# Output of a DFT surrogate (not simulated directly)

With ML-DFT (r2SCAN), we obtain for Mg3HfNb3N8 [#166] an E_form of -1.26 eV atom⁻¹.